# Approximate values from a learned model for real and hypothetical materials (not simulated directly)

titanium tungsten oxide TiW2O8 (space group P-1, no. 2)
functional: ML-DFT-r2SCAN
electronic part of the relative permittivity (εel): 5.2